Rough figures, taken from calculations and perturbed at random

Within approximate HSE06, Ga on the Hf sublattice and a vacant O site on neighbouring sites in Hf0.5Zr0.5O2 in hafnia's polar orthorhombic form, with Hf and Zr in alternate (001) planes is found to have a pair binding energy (Ga_Hf(-1) + v_O(+2) → Ga_Hf–v_O(+1)) of 1.47 eV.

La on Hf's site next to Si on Hf's site in monoclinic HfO2 (space group P21/c) was studied in approximate HSE06, where its E_B (neutral) equals 1.04 eV.

Within approximate HSE06, Ga on As's site next to In on Ga's site in zinc-blende GaAs (space group F-43m) is found to have a pair binding energy for a Fermi level at the valence band's top of -0.11 eV.

Within approximate HSE06, an extra H atom between lattice sites immediately neighbouring one O atom in an interstitial position in diamond-cubic Ge (space group Fd-3m) is found to have a stabilization energy of the pair in H_i(+1) + O_i(0) → H_i–O_i(+1) of 0.93 eV.